* Cu₃Al(001) [Pmmn] covered by SnSe(100) [Pnma]: ML-r²SCAN+rVV10 (remark: this method failed a lab check) work of separation (WoS) 0.96 J/m²
* TiN(100) [Fm3̄m] covered by Pt₂Ge₃(100) [Pnma]: ML-r²SCAN+rVV10 (remark: this method failed a lab check) work of separation (WoS) 1.72 J/m²
* CaGeN₂(001) [I4̄2d] covered by NdOCl(001) [P4/nmm]: ML-r²SCAN+rVV10 (remark: this method failed a lab check) work of separation (WoS) 0.72 J/m²
* P21/m ZrS3(001) on Cmce BaSiN2(010): ML-r²SCAN+rVV10 (remark: this method failed a lab check) work of separation (WoS) 0.58 J/m²
* LiCl(100) [Fm3̄m] covered by Ta(100) [Im3̄m]: ML-r²SCAN+rVV10 (remark: this method failed a lab check) work of separation (WoS) 0.55 J/m²
* Fm-3m LaN(100) on P-4m2 AlInP2(100) [zincblende (110)]: ML-r²SCAN+rVV10 (remark: this method failed a lab check) work of separation (WoS) 1.12 J/m²
* LaAlO₃(110) [Pm3̄m] covered by VB(010) [Cmcm], fit 2: ML-r²SCAN+rVV10 (remark: this method failed a lab check) work of separation (WoS) 2.29 J/m²
* MnO₂(100) [P4₂/mnm] covered by LuIr₂(110) [Fd3̄m]: ML-r²SCAN+rVV10 (remark: this method failed a lab check) work of separation (WoS) 3.76 J/m²